Learned estimates of DFT results (not first-principles results).

K0.5Ag0.5TaO3/CaHfO3 on SrZrO3(001) was studied in an ML model of a dielectric-dependent hybrid with spin–orbit coupling (remark: this method failed a lab check), where its CBM of CaHfO3 relative to K0.5Ag0.5TaO3 equals 2.49 eV.